# Estimates from a network trained on simulations for possibly hypothetical materials

ML-r2SCAN meta-GGA run on LaBi₇Ti₆O₂₄ [P1, no. 1] finished: hole effective mass = 4.4 m_e
ML-r2SCAN+rVV10 run on Na₂Sc₂TlInPo₆ [I4/mcm, no. 140] finished: hole effective mass = 0.36 m_e
ML-r2SCAN meta-GGA run on SrPSbO₆ [P3̄1c, no. 163] finished: hole effective mass = 6.9 m_e
ML-r2SCAN meta-GGA run on Ca₄As₂Se [I4̄2d, no. 122] finished: hole effective mass = 0.61 m_e